Machine-learning estimates, not calculations

At the surrogate r2SCAN level, Pt_i in charge state +1 in monoclinic ZrO2 shows a migration barrier of 2.62 eV.